Estimated by a model fitted to DFT

{"formula": "cuprite (Cu2O)", "case": "As on Cu's site next to Cl on O's site", "xc": "surrogate HSE06", "remark": "shallow levels aren't counted", "(0/-1) level measured from the valence band maximum [eV]": 1.54}